Estimates, from a fitted model

The ML-estimated thermal conductivity of Sc0.284Fe2.556O4 at room temperature is 3.7 W/mK.